At the ML-DFT-r2SCAN level, Ce2CoMgGe (P4/mmm) shows a R at λ = 450 nm of 47.7 %.
At the ML-DFT-r2SCAN level, AsRh5S8 (F-43m) shows a volume per atom of 17.4 Å^3/atom.
According to ML-r2SCAN+rVV10 shifted to the HSE06 gap, Cs2CeSc2Se6 (C2/m) has a RI at 589 nm of 2.69.
At the ML-DFT-r2SCAN level, niobium phosphide (P6_3/mmc) shows a product of resistivity and electron mean free path along the most favourable axis of 16.9 ×10⁻¹⁶ Ω m².